A fitted model's guesses for real and hypothetical materials (not calculations)

When aluminum at the zinc position (Al_Zn) in ordered Cd0.5Zn0.5Se [P-4m2] is calculated with ML-HSE06 (remark: further charges may be stable), the (1+/0) donor level above the valence band is 1.8 eV. When a Rh(111)/YTaO4(010) stack is calculated with ML-r2SCAN+rVV10 with HSE06 band edges, the n-type Schottky barrier height is 1.5 eV. We ran ML-r2SCAN+rVV10 on P6222 NbGe2(0001) on Immm Rb2PtS2(011) (remark: this method failed a lab check) and found that its work of separation is 0.7 J m-2. We ran ML-r²SCAN on PbIn2Ho2Se2S4(111) [P-1] and found that its surface energy per unit area is 0.4 J m-2. We ran ML-r²SCAN on amorphous SiO2/HfO2 with a mixed-oxide dipole layer (75% Pr, 25% Y) (remark: a learned potential made the glass; this method failed a lab check; the HfO2 is largely crystalline) and found that its threshold-voltage change (ΔV_TH) is -0.57 V. When In0.0625Al0.9375Sb/Hg0.1875Cd0.8125S on CdTe(001) is calculated with ML-HSE06 + spin-orbit coupling (remark: this method failed a lab check), the VBM of In0.0625Al0.9375Sb relative to Hg0.1875Cd0.8125S is 1.0 eV. When a neutral B vacancy in Y2Ir3B5 [P312] (B-rich) is calculated with ML-r²SCAN, the formation enthalpy is 1.3 eV. We ran ML-r2SCAN with HSE06 band edges on chlorine at the oxygen position (Cl_O) in BT2 [Pnma] (defect formation energy minimized over growth conditions) (remark: further charges may be stable) and found that its formation energy ΔE_f with the Fermi level at the center of the bandgap is 0.1 eV.